Learned estimates of DFT results (not calculations):

ReSi/ZnO(0001)
functional: ML-r²SCAN
interfacial energy: -0.6 J m⁻²